These calculated values have been blurred a little, so none is exact

approximate HSE run on sapphire (Al2O3), yttrium–lanthanum complex (Y_Al–La_Al) finished: E(0/-) - E_VBM = 8.06 eV